Surrogate-model predictions

ML-predicted r2SCAN+rVV10 run on hexagonal Zr₃Al₃C₅(0001)/orthorhombic NbB(111) interface finished: interface separation energy = 3.4 J/m2
ML-predicted r2SCAN+rVV10 run on tetragonal TiSb₂(101)/B2 NdZn(100) interface finished: interface separation energy = 2.3 J/m2